1. Mg5SnPt in P4/mmm: ML-r²SCAN shear modulus 31 GPa
2. Y2(CN2)NCl in Cmc2_1, at 300 K: ML-r²SCAN isotopically pure lattice thermal conductivity 4 W/(m K)
3. SrGaBi in Pnma: ML-r2SCAN+rVV10 estimated band gap 0.0 eV
4. Ni3Ge on InAs(110): ML-r2SCAN with HSE06 band edges (remark: this method failed a lab check) electron barrier -0.5 eV
5. Cs3NbTe4 in Pnma: ML-HSE06 estimated band gap 2.1 eV
6. KAsClF3 in P-1: ML-r²SCAN energy of formation -2.3 eV/atom
7. I-42d CuAlS2(103) on I4/m Ti5Se4(100): ML-r2SCAN+rVV10 (remark: this method failed a lab check) work of separation 0.9 J/m²
8. SrW2O6 in Pbcn: ML-PBEsol+U (remark: without LO-TO splitting) top optical phonon 847 cm-1
9. Ca4Pt3Au in Pmm2, (100) facet: ML-r²SCAN work function 2.9 eV
10. Sc5Ni2Au in I4/mcm: ML-HSE06 estimated band gap 0.0 eV
11. RuIrB3 in P63mc: ML-r²SCAN phonon-limited resistivity at 300 K 12 μΩ cm
12. Mn2InTiTe5 in P2_1/m: ML-HSE06 estimated band gap 0.1 eV